# Approximate values from a learned model for materials that may not exist (not calculations)

Crystal	Symmetry	System	Theory	Remark	Result
monolayer Sb2Te3 on ZrSiTe	-	-	ML-r²SCAN+rVV10	-	unrelaxed work of separation W_sep 0.28 J/m²
a-La23Al10.9Si5.1O61	-	-	ML-r2SCAN	a learned potential made the glass	estimated bandgap with tail states 4.18 eV
ScNi2B2	I4/mmm	-	ML-r2SCAN	-	E_form -0.60 eV/atom
MgB2Te4	I422	-	ML-r²SCAN+rVV10	-	K_0 34.6 GPa
ordered MoSe0.5S1.5	P3m1	substitutional nitrogen impurity at the selenium site (NSe), in the growth environment that most promotes this defect	ML-r²SCAN+rVV10 with HSE06 band edges	further charges may be stable	midgap formation energy 1.04 eV
Ge/Al0.1875Ga0.8125As0.6875Sb0.3125 on GaAs(001)	-	-	ML-HSE06 with spin–orbit coupling	this method failed a lab check	valence band step from the second layer to the first layer 0.22 eV
C12H8FeN4S2	C2/c	(010) face	ML-RPBE	-	O adsorption energy (RPBE) 1.46 eV
PuZr2Mo6W3	Pm-3m	-	ML-r2SCAN	-	estimated band-gap energy 0.00 eV
Te3Sb	Pmmn	Te and Sb on each other's sites, charge: 0	ML-r2SCAN	-	defect formation energy E_form of a closely spaced antisite pair 0.23 eV
NbCo3Ru	I4/mmm	paired Co-on-Ru and Ru-on-Co antisites, charge: 0	ML-r2SCAN	-	defect formation energy E_form of a closely spaced antisite pair -0.22 eV
SiGe(100)/VB interface	-	-	ML-r²SCAN with HSE06 band edges	this method failed a lab check	electron injection barrier 0.68 eV
Rb2Sr2GeNb2O10	P4/mmm	-	ML-r2SCAN	-	m_h 2.69 m₀
Cr(110) on Sc2Si2O7(110) (thortveitite structure)	-	-	ML-r²SCAN+rVV10 with HSE06 band edges	-	electron injection barrier 1.60 eV
a-GeSbSe (atomic ratio Ge:Sb:Se = 5:22:73)	-	-	ML-r²SCAN+rVV10	a learned potential made the glass	Young's modulus (Y) 17.2 GPa
In0.8125Al0.125Ga0.0625As/AlAs heterostructure on a (001) InP substrate	-	-	ML-HSE06 with spin–orbit coupling	this method failed a lab check	conduction band step from the first layer to the second layer 0.61 eV
C4H6S4O2	Cmcm	-	ML-HSE06	-	estimated band-gap energy 3.68 eV
a-Nb20.52Ti4.9La4.29Si0.92O69.37	-	-	ML-r²SCAN+rVV10	a learned potential made the glass	formation energy -3.06 eV/atom
Hf2IrCu	P21/m	(10-1) face	ML-r2SCAN	-	DFT-r2SCAN adsorption energy of atomic hydrogen -0.78 eV
bcc niobium metal	-	single antimony impurity atom	ML-r2SCAN	-	heat of solution ΔH_sol from the pure element -1.06 eV
InP(110)/PdGe interface	-	-	ML-r2SCAN	-	interfacial energy per unit area (γ_int) 0.74 J/m²
Ti(0001)/BaSO4(001) (baryte structure) stack	-	-	ML-r²SCAN+rVV10 with HSE06 band edges	-	electron injection barrier 2.53 eV
RbCuHfSe3	C2/m	-	ML-r2SCAN	-	mean κ_lat at 300 K with no phonon–isotope scattering (r2SCAN phonon BTE) 1.27 W/(m K)
MgS0.125Se0.625Te0.25/In0.3125Al0.4375Ga0.25As heterostructure on a (001) In0.75Al0.25As substrate	-	-	ML-HSE06 with spin–orbit coupling	this method failed a lab check	conduction band step from the first layer to the second layer -0.64 eV
LaRh6Sn	P4/mmm	-	ML-r2SCAN	-	K_0 179 GPa